# Output of a DFT surrogate

gold containing dissolved zirconium at 600 kelvin / ML-r2SCAN / free energy of segregation to grain boundaries -0.20 eV
titanium containing dissolved gold at 600 kelvin / ML-r2SCAN / free energy of segregation to grain boundaries -0.34 eV
K in Mo at 900 K / ML-r2SCAN / free energy of segregation to grain boundaries -2.24 eV
Sr in Ag at 600 K / ML-r2SCAN / free energy of segregation to grain boundaries -0.90 eV
titanium containing dissolved iron at 850 kelvin / ML-r2SCAN / free energy of segregation to grain boundaries -0.38 eV
ruthenium containing dissolved calcium at 650 kelvin / ML-r2SCAN / free energy of segregation to grain boundaries -1.15 eV
platinum containing dissolved titanium at 600 kelvin / ML-r2SCAN / free energy of segregation to grain boundaries 0.02 eV
Pt in W at 900 K / ML-r2SCAN / free energy of segregation to grain boundaries -1.70 eV
copper containing dissolved antimony at 450 kelvin / ML-r2SCAN / free energy of segregation to grain boundaries -0.75 eV
ruthenium containing dissolved tin at 700 kelvin / ML-r2SCAN / free energy of segregation to grain boundaries -0.69 eV
Au in Cu at 500 K / ML-r2SCAN / free energy of segregation to grain boundaries -0.33 eV
titanium containing dissolved platinum at 650 kelvin / ML-r2SCAN / free energy of segregation to grain boundaries -0.42 eV